Ba3B(CO3)F7(010) in Cmcm, No. 63, from the bulk band edges | ML-HSE06 | ionization energy 8.15 eV
Li2CdSnTe2Se2(001) in C2, No. 5, from the bulk band edges | ML-HSE06 | ionization energy 5.81 eV
TiSnWO7 in P-1, (1-10) surface, from the bulk band edges | ML-r2SCAN | ionization energy 8.27 eV
La2MnGaO6(010) in P21/c, No. 14, from the bulk band edges | ML-r2SCAN+U | ionization energy 4.95 eV